A fitted model's guesses for real and hypothetical materials:

When Hf2InPt2Zn [I-42d] is calculated with ML-r2SCAN, the E-modulus is 137 GPa.